The numbers that follow are not calculations or measurements: all are machine-learned estimates of what the specified method would give. Some random noise has been added.

According to ML-HSE06, the binding energy for an extra Nb atom between lattice sites in the first coordination shell of substitutional Y on the Ge site in SiGe (remark: all defects neutral) equals 1.97 eV.
Within ML-HSE06, the vacancy-dopant cluster binding energy (amount by which the neutral cluster lies below all its isolated neutral parts) for a vacant site bordered by one Se and three Be in substitutional positions in germanium comes to 4.0 eV.
As for a single C2V defect in germanium with the Ni interstitial attached, the trap binding energy (last interstitial only, all species neutral, positive if trapped) with ML-HSE06 comes out at about 3.0 eV.
For the Ni-on-Ge substitution paired with B substituting for Ge at nearest-neighbour distance in SiGe (F-43m) (remark: all defects neutral), the defect-pair binding energy at the ML-HSE06 level of theory is -0.14 eV.
With ML-HSE06, the interstitial binding energy (relative to the existing neutral cluster and a distant neutral interstitial, positive if bound) for the vacancy-centred S4V cluster in Ge (Fd-3m) after capturing the S interstitial is 1.80 eV.
Entry for the C interstitial next to Sb on the Si sublattice in silicon: ML-HSE06 binding energy (cost of moving the two defects far apart, all species neutral) = 0.9 eV.
With the ML-HSE06 functional, the pair binding energy (neutral charge states, negative if unbound) for a defect pair in SiGe with Nb substituting for Si next to Sn occupying one Ge site works out to about 0.3 eV.
Evaluating the neutral-state binding energy for a pair of adjacent defects in silicon comprising substitutional N and substitutional Ca on the Si site with ML-HSE06 gives about 3.0 eV.
At the ML-HSE06 level, the binding energy (drop in energy from two distant neutral defects to one neutral pair) for substitutional Br on the Si site next to Y substituting for Si in silicon is 3.2 eV.
Our ML-HSE06 estimate of the trap binding energy (last interstitial only, all species neutral, positive if trapped) for a complex of one vacancy and three Se on adjoining lattice sites in silicon after capturing an interstitial Zn atom is 2.6 eV.
ML-HSE06 | P substituting for Si next to Nb at an interstitial site in silicon | neutral complex binding energy | about 1.2 eV
Based on ML-HSE06, the interstitial binding energy (relative to the existing neutral cluster and a distant neutral interstitial, positive if bound) for the Mo_i defect held at the vacancy-centred Te3V cluster in Ge is estimated at 1.62 eV.
